Machine-learning estimates, not calculations

compound & space group & system & functional & remark & result \\
\hline
Si & - & S$_{Si}$–Cr$_{i}$ & ML-estimated hybrid DFT (HSE06) & shallow levels aren't counted & transition level above valence band (+2/+1) 0.1 eV \\
alpha-quartz SiO2 & P3221 & B on Si's site next to interstitial O & ML-hybrid DFT (HSE06) & - & binding energy (positive if they attract) (Fermi level at mid-gap) 0.64 eV \\
AlN & - & S$_{N}$–O$_{i}$ & ML-predicted hybrid DFT (HSE06) & shallow levels aren't counted & transition level below conduction band (+1/-1) 3.11 eV \\
GaAs & - & silicon incorporated on the arsenic sublattice adjacent to the vanadium interstitial & ML-hybrid DFT (HSE06) & - & binding energy (positive if they attract) (Si_As(-1) + vanadium_i(+1) → Si_As–vanadium_i(0)) 0.58 eV \\
InP & - & Si$_{In}$–C$_{i}$ & ML-hybrid DFT (HSE06) & - & binding energy (positive if they attract) (Si_In(+1) + C_i(-1) → Si_In–C_i(0)) 1.09 eV \\
baddeleyite (ZrO$_{2}$) & - & Fe$_{Zr}$–Si$_{Zr}$ & ML-hybrid DFT (HSE06) & shallow levels aren't counted & transition level above valence band (+1/0) 0.95 eV \\
zinc blende ZnS & No. 216 & C$_{Zn}$–W$_{Zn}$ & ML-hybrid DFT (HSE06) & - & binding energy (positive if they attract) (C_Zn(+2) + W_Zn(+2) → C_Zn–W_Zn(+4)) -1.12 eV \\
bixbyite In$_{2}$O$_{3}$ & - & S$_{O}$–F$_{i}$ & ML-hybrid DFT (HSE06) & shallow levels aren't counted & transition level below conduction band (+1/-1) 0.53 eV \\